rhombohedral V3Pd2C2 (R-3m, rhombohedral) by ML-r²SCAN → formation energy -0.5 eV/atom